{"formula": "rhombohedral C1 Nb2 Re4", "sg": "R-3m", "xc": "ML-r2SCAN", "spectral extent of optical hyperbolicity [eV]": 0.000}
{"formula": "hexagonal Al2 In1 Ti9", "sg": "P63/mcm", "xc": "ML-r2SCAN", "interband imaginary permittivity ε″ at 3 eV": 14.4}